{"formula": "interface between LaZn5 and AlAs(001)", "xc": "ML-r²SCAN", "interface energy [J/m²]": 0.21}
{"formula": "LiSr2C3H", "sg": "#127", "xc": "ML-r²SCAN", "electron effective mass [electron masses]": 0.97}